Estimated by a model fitted to DFT

ML-predicted r2SCAN+rVV10 gives Tm(0001) (P63/mmc) with a HfSi(001) (Pnma) overlayer an ideal work of separation (W_sep) of 2.86 J/m².
ML-predicted r2SCAN+rVV10 predicts that Ti2Se(100) (Pnnm) with a Ta3Al2C(100) (P4132) overlayer has an ideal work of separation (W_sep) of 3.48 J/m².
ML-predicted r2SCAN+rVV10 predicts that Cu(001) on Al2O3(01−12) (corundum structure) (remark: this method failed a lab check: a work of adhesion's change between two substrates) has a separation work of 1.14 J/m².
ML-predicted r2SCAN+rVV10 predicts that a CuZn(110)/TaSi2(0001) (C40 structure) stack (remark: this method has passed no lab check, and failed one on pairs that react) has a separation work of 3.13 J/m².
ML-predicted r2SCAN+rVV10 gives ZnAl2O4(100) (Fd-3m) with an Y2BiO2(001) (I4/mmm) overlayer (remark: this method failed a lab check: work of separation) an ideal work of separation (W_sep) of 2.97 J/m².
ML-predicted r2SCAN+rVV10 predicts that Fd-3m LaRh2(110) on Im-3m Mo(100) has an ideal work of separation (W_sep) of 4.32 J/m².
ML-predicted r2SCAN+rVV10 gives KErTe2(0001) (R-3m) with a MgTe(10-10) (P63mc) overlayer an ideal work of separation (W_sep) of 0.41 J/m².
ML-predicted r2SCAN+rVV10 predicts that ScVO4(100) (I41/amd) with a Ti8C5(0001) (R-3m) overlayer (remark: this method failed a lab check: work of separation) has an ideal work of separation (W_sep) of 3.46 J/m².
ML-predicted r2SCAN+rVV10 predicts that TiO2(100) (P42/mnm) with a LaSb(100) (Fm-3m) overlayer (remark: this method failed a lab check: work of separation) has an ideal work of separation (W_sep) of 1.07 J/m².
ML-predicted r2SCAN+rVV10 gives Fd-3m Ge(110) on P63/mmc MgMoN2(10-12) an ideal work of separation (W_sep) of 1.7 J/m².
ML-predicted r2SCAN+rVV10 predicts that ZrB12(100) (Fm-3m) with a Ho(0001) (P63/mmc) overlayer has an ideal work of separation (W_sep) of 4.13 J/m².
ML-predicted r2SCAN+rVV10 gives ZnRh2O4(110) (Fd-3m) with a NbP(101) (I41md) overlayer (remark: this method failed a lab check: work of separation) an ideal work of separation (W_sep) of 3.87 J/m².